crystal; space group; case; method; remark; result
RbPbCrCl6; P312; -; ML-r²SCAN+U+rVV10; -; effective mass of a hole (m*h) 12.2 mₑ
amorphous Ge0.28Si0.13Se0.59; -; -; ML-r²SCAN+rVV10; a learned potential made the glass; elastic modulus 20.2 GPa
Cd3Hg3As3AtBr4; Cmc21; -; ML-r2SCAN; -; CBM effective mass 0.236 mₑ
SrAu2Si2; P4/nmm; -; ML-r2SCAN; -; plasma energy ħω_p 5.30 eV
amorphous Zn0.06Sb0.05Te0.19Se0.7; -; -; ML-r²SCAN+rVV10; a learned potential made the glass; elastic modulus 16.5 GPa
(1-11) RbGe2Br5 surface; P1; -; ML-r²SCAN+rVV10; -; surface energy 0.18 J m-2
Pna21 CdP2(100) on R-3m TlErS2(0001); -; -; ML-r²SCAN+rVV10 with HSE06 band edges; 4f levels left out; valence band lineup (CdP2 measured from TlErS2) -0.36 eV
(20-1) C5Li2 surface; C2/m; -; ML-r2SCAN; -; work function φ 3.17 eV
(113) Sc5Ag4Au surface; P4/mmm; -; ML-r2SCAN; -; work function φ 3.50 eV
(001) TaFe2Ru surface; Cmcm; -; ML-r2SCAN; -; surface energy 2.52 J m-2
UPu4S10; I4/m; (112) surface; ML-r²SCAN+rVV10; -; surface energy 0.73 J m-2
KCu2Rh6O12; Pmmn; -; ML-r2SCAN; -; modulus of rigidity (G) 40.1 GPa
La5NiIn2; Pbam; -; ML-r2SCAN; -; plasma energy ħω_p 1.91 eV
CoRu3; P63/mmc; -; ML-r2SCAN; -; ΔEf 0.14 eV/atom
FePd5Pt6; Pmmm; (101) surface; ML-RPBE; -; RPBE adsorption energy of H -0.41 eV
Mg2Sn3O8; P-1; -; ML-r2SCAN; -; CBM effective mass 0.31 mₑ